Estimated by a model fitted to DFT

## CaZrO3 (010) (Pnma)/AgCuS (010) (Cmcm) junction
ML-predicted r2SCAN+rVV10 results
work of separation: 0.54 J/m²

## IrGe (011) (Pnma)/Bi2Se3 (0001) (R-3m) junction
ML-predicted r2SCAN+rVV10 results
remark: this method failed a lab check: work of separation
work of separation: 0.6 J/m²